Estimated by a model fitted to DFT

We ran surrogate HSE06 on the Nb_Zr-Sn_Zr pair in m-ZrO2 (remark: shallow levels aren't counted) and found that its charge transition level (+1/0) below the conduction band minimum is 1.35 eV.